Estimated by a model fitted to DFT

α-quartz silica, defect pair of S at the O position and Ca at the Si position by ML-hybrid DFT (HSE06) (remark: shallow levels aren't counted) => transition level below conduction band (-1/-2) 3.23 eV